Surrogate-model predictions

## PtGe2(101) on top of tetragonal YSi2(001)
ML-r2SCAN+rVV10 results
work of separation: 2.02 J/m²

## Ag(001) bonded to orthorhombic perovskite-type CaTiO3(100)
ML-r2SCAN+rVV10 results
remark: this method failed a lab check: a work of adhesion's change between two substrates
work of separation: 0.72 J/m²

## Ga2AsP(001) [zincblende (100)] on top of Ba2HfS4(001)
ML-r2SCAN+rVV10 results
work of separation: 0.62 J/m²

## Fm-3m DyH2(111) on C2/m Sr2Ru3O10(100)
ML-r2SCAN+rVV10 results
work of separation: 3.21 J/m²